tetragonal Sn(101) grown on cubic ZnSe(110) / ML-r2SCAN+rVV10 (remark: this method failed a lab check) / work of separation 0.5 J/m²